Surrogate-model predictions

ML-estimated HSE run on c-Si, platinum–chromium defect pair (Pt(Si)–Cr(i)) finished: binding energy (energy cost of separating the pair) for neutral pair from neutral constituents = 1.62 eV
ML-HSE run on low quartz (O2Si), lutetium–vacancy defect pair (LuSi–VO) (remark: shallow levels aren't counted) finished: (−/+) thermodynamic transition level below the conduction band edge = 3.34 eV
ML-HSE run on monoclinic HfO2 (P21/c), Re on Hf's site next to interstitial O (remark: shallow levels aren't counted) finished: (−/0) thermodynamic transition level above the valence band edge = 3.28 eV
estimated HSE run on monoclinic Ga2O3, nitrogen–phosphorus defect pair (NO–PGa) (remark: shallow levels aren't counted) finished: (3+/6+) thermodynamic transition level below the conduction band edge = 3.52 eV
ML-HSE run on h-BN (P63/mmc), Si on B's site next to interstitial Fe finished: binding energy (energy cost of separating the pair) for Si(B) (q = 0) + Fe(i) (q = +1) -> (Si(B)-Fe(i)) (q = +1) = 0.99 eV
estimated HSE run on 4H-SiC (P63mc), B on C's site next to I on C's site (remark: shallow levels aren't counted) finished: (−/0) thermodynamic transition level below the conduction band edge = 0.08 eV
estimated HSE run on monoclinic O2Zr, iron–nickel defect pair (Fe(Zr)–Ni(i)) finished: binding energy (energy cost of separating the pair) for neutral pair from neutral constituents = 2.92 eV
ML-estimated HSE run on wurtzite GaN (P63mc), C on N's site next to Hf on Ga's site finished: binding energy (energy cost of separating the pair) for neutral pair from neutral constituents = 2.91 eV
ML-predicted HSE run on InGaZnO4 (P2/m), Ge on Zn's site next to interstitial K, an ordered alloy finished: binding energy (energy cost of separating the pair) for Ge(Zn) (q = +2) + K(i) (q = +1) + 2 e⁻ -> (Ge(Zn)-K(i)) (q = +1) = -0.65 eV
ML-HSE run on w-AlN, vacancy–nickel defect pair (Va(Al)–Ni(i)) finished: binding energy (energy cost of separating the pair) for Va(Al) (q = -3) + Ni(i) (q = 0) -> (Va(Al)-Ni(i)) (q = -3) = 1.55 eV
surrogate HSE run on α-Al2O3, gallium–nitrogen defect pair (GaO–NO) finished: binding energy (energy cost of separating the pair) for Ga(O) (q = +5) + N(O) (q = +1) -> (Ga(O)-N(O)) (q = +6) = 0.09 eV
ML-HSE run on wurtzite BeO, migration of the P(O)–Va(O) pair, singly positive finished: migration barrier = 2.91 eV